Estimates, from a fitted model

For each compound: ML-estimated forbidden gap [electronvolts]; ML-estimated highest zone-centre phonon frequency [wavenumbers]; ML-estimated temperature of fusion [K]; ML-estimated Debye temperature θ_D [kelvin]; ML-estimated electronic permittivity
H<sub>9</sub>OsO<sub>7</sub>Cl<sub>2</sub> 2.24 3100 390 248 2.94
BiFe0.99Ni0.01O3 2.26 640 1300 306 6.4
Dy3O7Sb 4.67 800 2300 456 3.91
Ho0.98Cr0.02Ni0.92Sb 0.17 190 1800 319 16.4
ZnSc<sub>2</sub>O<sub>4</sub> 5.06 660 2300 600 3.79
Al0.6In0.4As 1.79 370 1400 312 9.4
Mg<sub>2</sub>SiSe<sub>4</sub> 3.02 450 1300 283 5.5
FeMnSr<sub>2</sub>S<sub>5</sub> 0.88 400 1400 278 6.9
Na<sub>3</sub>Bi<sub>0.9</sub>Sb<sub>0.1</sub> 0.21 180 1000 203 10.1
Na<sub>3</sub>PO<sub>3</sub> 6.16 890 1100 446 2.41
BiRhO3 1.03 620 1400 347 10.1
CoCuKS<sub>3</sub> 0.93 410 980 251 7.1
CaSr<sub>2</sub>TeS<sub>6</sub> 2.11 390 1200 263 5.6
La<sub>0.92</sub>Dy<sub>0.08</sub>CuSO 3.05 480 1700 331 6.4
CdInAsSe<sub>0.5</sub>Te<sub>0.5</sub> 0.72 220 1200 198 9.2
K0.1Cs0.9TmSe2 3.06 190 1700 203 5.0